Machine-learning estimates, not calculations

We ran surrogate r²SCAN+rVV10 on a FePt(001)/Ca2Ta2O7(100) stack (remark: this method failed a lab check: work of separation) and found that its work of separation is 1.13 J/m².
We ran surrogate r²SCAN+rVV10 on an YMg(111)/NdMg2(111) stack and found that its work of separation is 1.87 J/m².